ML-r2SCAN predicts that monoclinic Ac2NiMnO6 in P2_1/m has a predicted band gap of 0.7 eV.
ML-r2SCAN predicts that amorphous La–Zr–O (38.6 at.% La, 1.2 at.% Zr and 60.2 at.% O) (remark: a learned potential made the glass) has a DC dielectric constant of 27.
ML-r2SCAN+rVV10 with HSE06 band edges gives TiAl(101) on LiGaO2(100) (β-NaFeO2 structure) an electron Schottky barrier of 0.9 eV.
ML-r2SCAN gives tetragonal LaAg2Bi2 in P4/nmm an α_V/3 at 300 K of 18 10⁻⁶/K.
ML-r2SCAN predicts that Li2RhGeO3N in P21 has a conduction-band effective mass of 1.6 mₑ.
ML-HSE06 predicts that Co5(TeO3)4Cl2 in C2/c has a predicted band gap of 4.0 eV.
ML-r2SCAN predicts that orthorhombic SrY2Si2Pt5 in Imm2 has an ω_p of 3.4 eV.
ML-r2SCAN with HSE06 band edges gives TiB/Si (100) (remark: this method failed a lab check) an electron Schottky barrier of 0.3 eV.